Estimated by a model fitted to DFT

Within ML-predicted HSE06, the nearest-neighbour configuration of the Cu-on-Si substitution and a single Na atom replacing Si in α-quartz SiO2 in P3221 is found to have a binding energy with the Fermi level at the conduction band's bottom of -3.11 eV. Within estimated HSE06, a nearest-neighbor pair of a V_As vacancy and a Sn_Al substitution in zinc-blende AlAs is found to have a binding energy of the neutral pair of 2.16 eV. A nearest-neighbor pair of a nickel atom at an interstitial site and a fluorine interstitial in diamond cubic Si in Fd-3m was studied in ML-HSE06, where its binding energy (positive if they attract) (F_i(-1) + Ni_i(0) → F_i–Ni_i(-1)) equals 0.36 eV. Within ML-predicted HSE06, the first-neighbour pair formed by N at an interstitial site and a single B atom replacing Al in alpha-Al2O3 in R-3c is found to have a binding energy (positive if they attract) (B_Al(0) + N_i(-1) → B_Al–N_i(-1)) of 1.18 eV. An Y_Sr substitution beside C replacing an O atom in tetragonal SrTiO3 was studied in ML-predicted HSE06, where its binding energy (positive if they attract) (between neutral defects) equals 0.83 eV. One C atom in place of a host La atom and an extra Cr atom between lattice sites side by side in hexagonal La2O3 was studied in surrogate HSE06, where its charge-conserving binding energy for C_La(-3) + Cr_i(0) → C_La–Cr_i(-3) equals 2.86 eV. One Ni atom in an interstitial position adjacent to interstitial Li in 2H-MoS2 was studied in surrogate HSE06, where its energy released by the reaction Li_i(+1) + Ni_i(+1) → Li_i–Ni_i(+2) equals -0.44 eV. One S atom in place of a host O atom as a nearest neighbour of a single Ag atom replacing Ti in rutile TiO2 was studied in estimated HSE06, where its binding energy (positive if they attract) (Ag_Ti(-1) + S_O(+6) → Ag_Ti–S_O(+5)) equals 1.86 eV. C on La's site next to Ti on La's site in rhombohedral LaAlO3 was studied in ML-HSE06, where its fixed-charge binding energy for C_La(-4) + Ti_La(-1) → C_La–Ti_La(-5) equals 0.76 eV. Within ML-HSE06, interstitial Fe adjacent to La on the Zr sublattice in ZrSiO4 in I41/amd is found to have a neutral binding energy of 4.41 eV. A nearest-neighbor pair of Mg substituting for Hf and a Ga atom occupying a Si site in hafnon (HfSiO4) was studied in surrogate HSE06, where its binding energy when E_F lies at mid-gap equals -0.7 eV. Nb occupying one Hf site next to Cu at an interstitial site in monoclinic HfO2 was studied in ML-estimated HSE06, where its reaction energy gain for Nb_Hf(0) + Cu_i(+1) → Nb_Hf–Cu_i(+1) equals 0.32 eV. A Cl atom at an interstitial site beside Be in place of one Ga atom in wurtzite GaN was studied in ML-predicted HSE06, where its equilibrium binding energy at the conduction band's bottom equals 0.48 eV. The nearest-neighbour pair of an extra Mn atom between lattice sites and La on the Y sublattice in cubic Y2O3 was studied in ML-HSE06, where its energy released by the reaction La_Y(0) + Mn_i(+4) → La_Y–Mn_i(+4) equals 0.08 eV. Fluorine at an oxygen site paired with niobium substituting for magnesium in MgO in Fm-3m was studied in estimated HSE06, where its binding energy with pair and constituents neutral equals 0.64 eV. Within ML-HSE06, Nb on Ge's site next to P on O's site in argutite (GeO2) is found to have a binding energy of the neutral pair of 2.04 eV. Ti on the Cd sublattice with the As-on-Te substitution as its nearest neighbour in zinc-blende CdTe in F-43m was studied in ML-predicted HSE06, where its energy gain upon As_Te(-1) + Ti_Cd(+2) → As_Te–Ti_Cd(+1) equals 0.89 eV. Within estimated HSE06, the Fe_In substitutional defect as a nearest neighbour of the Y_In substitutional defect in bixbyite In2O3 is found to have a complex binding energy, Fe_In(+1) + Y_In(0) → Fe_In–Y_In(+1) of 0.13 eV. The nearest-neighbour configuration of one C atom in an interstitial position and S substituting for O in β-Ga2O3 was studied in estimated HSE06, where its binding energy (positive if they attract) (S_O(0) + C_i(+2) → S_O–C_i(+2)) equals -0.02 eV. Within ML-HSE06, P at a Sn site next to an Y_Sn substitution in litharge-type SnO is found to have a neutral binding energy of 0.86 eV. La occupying one In site next to Al occupying one In site in CuAu-I ordered InGaAs2 in P-4m2 (an ordered alloy) was studied in ML-HSE06, where its stabilization energy of the pair in Al_In(0) + La_In(0) → Al_In–La_In(0) equals 0.04 eV. Within ML-estimated HSE06, O occupying one As site as a nearest neighbour of substitutional Ni on the Ga site in zinc-blende GaAs in F-43m is found to have a binding energy for Ni_Ga(-1) + O_As(-1) → Ni_Ga–O_As(-2) of 0.24 eV. Interstitial Ni directly beside a single Al atom replacing Ge in alpha-Ge was studied in ML-predicted HSE06, where its neutral complex dissociation energy equals 0.46 eV. Fluorine in place of one oxygen atom next to indium in place of one zirconium atom in Hf0.5Zr0.5O2 in hafnia's polar orthorhombic form, with Hf and Zr in alternate (001) planes was studied in ML-estimated HSE06, where its energy lowering upon pairing, F_O(+1) + In_Zr(0) → F_O–In_Zr(+1) equals 0.22 eV.